Machine-learning estimates, not calculations

R-3m MgAl2Se4(0001) on P-3m1 HfSe2(0001); ML-estimated r2SCAN+rVV10; work per unit area to separate the interface into two free surfaces: 0.3 J/m2